Formula & Symmetry & Case & Functional & Ionization energy [eV] \\
\hline
AlCa2SbO6 & Fm-3m & (100) surface plane, from the bulk band edges & ML-HSE06 & 6.05 \\